Estimated by a model fitted to DFT

formula & theory & remark & work of separation per unit area [J m⁻²] \\
\hline
Pm-3m ThTe(100) on Fm-3m Ag(100) & ML-estimated r2SCAN+rVV10 & - & 2.53 \\
CsCl-type YbPd(111) deposited on cubic NbO(100) & ML-estimated r2SCAN+rVV10 & - & 3.1 \\
rock-salt CdO(100) deposited on orthorhombic BaSiO$_3$(001) & ML-estimated r2SCAN+rVV10 & - & 0.67 \\
WC-type MoP(10-10) deposited on chalcopyrite CuInTe$_2$(001) & ML-estimated r2SCAN+rVV10 & this method failed a lab check: work of separation & 1.03 \\
R-3m LiPb(11-20) on I4/mcm CuAl2(110) & ML-estimated r2SCAN+rVV10 & - & 1.31 \\
C40 TaGe$_2$(0001) deposited on cubic SrTl(111) & ML-estimated r2SCAN+rVV10 & - & 1.77 \\
P21/m HfSe3(101) on I4/mmm Sr2ZnN2(001) & ML-estimated r2SCAN+rVV10 & - & 0.79 \\
L10 NbIr(101) deposited on orthorhombic Ag$_3$AsS$_4$(010) & ML-estimated r2SCAN+rVV10 & this method failed a lab check: work of separation & 2.55 \\
cubic ZrIr$_3$(111) deposited on trigonal AlPO$_4$(0001) & ML-estimated r2SCAN+rVV10 & this method failed a lab check: work of separation & 1.84 \\
orthorhombic Nb$_2$C(100) deposited on orthorhombic SrCaGe(001) & ML-estimated r2SCAN+rVV10 & this method failed a lab check: work of separation & 1.88 \\
chalcopyrite AgGaTe$_2$(101) deposited on tetragonal Ca$_4$Sb$_2$O(001) & ML-estimated r2SCAN+rVV10 & - & 0.52 \\
B2 HoMg(110) deposited on cubic TiIr$_3$(100) & ML-estimated r2SCAN+rVV10 & - & 4.33 \\
A-type Nd$_2$O$_3$(0001) deposited on monoclinic BiVO$_4$(11-1) & ML-estimated r2SCAN+rVV10 & - & 0.99 \\
cubic Ba$_3$SnO(110) deposited on hexagonal Nb$_2$GaC(0001) & ML-estimated r2SCAN+rVV10 & - & 1.58 \\
orthorhombic BaBr$_2$(100) deposited on antiperovskite Na$_3$OCl(100) & ML-estimated r2SCAN+rVV10 & - & 0.71 \\
cubic HfRu(100) deposited on orthorhombic InGaN$_2$(010) [wurtzite (10-10)] & ML-estimated r2SCAN+rVV10 & this method failed a lab check: work of separation & 3.34 \\